Output of a DFT surrogate for possibly hypothetical materials (not calculations)

compound  symmetry  case  theory  remark  result
Ta6Ge2Ru4O27  Pca21, no. 29  -  ML-r2SCAN meta-GGA  -  electronic permittivity 7.22
Ge/Si0.25Ge0.6875Sn0.0625 on GaAs(110)  -  -  ML-HSE06 + SOC  this method failed a lab check  hole barrier from the first layer into the second 0.09 eV
Sr2CuGaO3S  P4/nmm, no. 129  Bi_Sr, in the growth that favours it most  ML-r2SCAN with HSE06 band edges  further charges may be stable  formation energy with Fermi level in mid gap 1.67 eV
Na4Ba3As4  Immm, no. 71  -  ML-r2SCAN meta-GGA  -  mean electron effective mass 0.46 electron masses
a-ZrO2 covered by Bi3Co, with 2 interfacial O atoms per nm²  -  -  ML-r2SCAN meta-GGA  a learned potential made the glass  unrelaxed work of separation 1.09 J/m²
Ga2UBr8  C2/m, no. 12  -  ML-r2SCAN+rVV10  without LO-TO splitting  highest zone-center phonon frequency 268 cm⁻¹
R-3m Bi(01-12)/Imma BaPbO3(100) interface  -  -  ML-r2SCAN+rVV10 with HSE06 band edges  this method failed a lab check  electron barrier -0.76 eV
La2TiSi2Ru4  I41/amd, no. 141  -  ML-DFT (PBEsol)  -  resistivity at 300 K 57 μΩ cm